1. cubic SrTiO3(100)/orthorhombic Sr2SnS4(010): ML-r²SCAN+rVV10 with HSE06 band edges valence offset (film less substrate) -1.08 eV
2. Li4UO5 (I4/m), C on O's site: ML-DFT-HSE06 (remark: further charges may be stable) transition level above valence band (0/-1) 2.79 eV
3. Os11IrSi12 (P1): ML-DFT-r2SCAN shear modulus 87 GPa
4. Ga3Ru/a-Al2O3 interface: ML-DFT-r2SCAN (remark: a learned potential made the glass; this method failed a lab check) effective work function 3.81 eV
5. LaSc4Cu5 (P4/mmm): ML-DFT-r2SCAN plasma frequency 4.50 eV
6. PbHfxGe1−xO3 (x = 0.75)/KNbO3 heterojunction, pseudomorphic on KNbO3(001): an ML model of a dielectric-dependent hybrid+SOC (remark: this method failed a lab check) electron barrier from the first layer into the second -0.96 eV
7. Ru in Ni at 900 K: ML-DFT-r2SCAN free energy of segregation to grain boundaries -0.23 eV
8. MgGaSbTe (R3m): ML-r²SCAN+rVV10 (remark: without LO-TO splitting) highest zone-center phonon frequency 283 cm⁻¹
9. lead selenide (R3m), interchange of one Pb atom and one Se atom, charge: 0: ML-r²SCAN+rVV10 energy to exchange two nearby atoms 3.66 eV
10. SrSnO3/KTaO3 heterojunction, pseudomorphic on LaScO3(001): an ML model of a dielectric-dependent hybrid+SOC (remark: this method failed a lab check) electron barrier from the first layer into the second -0.12 eV
11. (20-1) Al4Sn11VSe16 surface (Cm): ML-r²SCAN+rVV10 surface energy 0.33 J/m²
12. AlSc5Mg6 (Immm): ML-DFT-r2SCAN formation energy -0.09 eV per atom